Machine-learning estimates, not calculations

RuTe2 (111) [Pa-3] with a HfW2 (111) [Fd-3m] overlayer by surrogate r2SCAN+rVV10 (remark: this method failed a lab check: work of separation) -> ideal work of separation (W_sep) 3.77 J m-2
P63/mmc Cr2AlC(0001) on R-3c Ni3C(01-12) by surrogate r2SCAN+rVV10 -> ideal work of separation (W_sep) 4.94 J m-2
Im-3m W(100) on I-4 ZnIn2Se4(100) by surrogate r2SCAN+rVV10 (remark: this method failed a lab check: work of separation) -> ideal work of separation (W_sep) 2.19 J m-2
TcP3 (100) [Pnma] with a GdGaO3 (100) [Pnma] overlayer by surrogate r2SCAN+rVV10 -> ideal work of separation (W_sep) 1.4 J m-2
Tl (0001) bonded to Si-terminated V3Si (111) (A15 structure) by surrogate r2SCAN+rVV10 (remark: this method has passed no lab check, and failed one on pairs that react) -> separation work 1.78 J m-2
BiOI (001) [P4/nmm] with a Ba2NF (10-14) [R-3m] overlayer by surrogate r2SCAN+rVV10 -> ideal work of separation (W_sep) 0.51 J m-2
R-3m SrCN2(11-20) on C2/c LaNbO4(22-1) by surrogate r2SCAN+rVV10 -> ideal work of separation (W_sep) 0.93 J m-2
RuAl (110) [Pm-3m] with a PdCu3 (110) [Pm-3m] overlayer by surrogate r2SCAN+rVV10 -> ideal work of separation (W_sep) 3.53 J m-2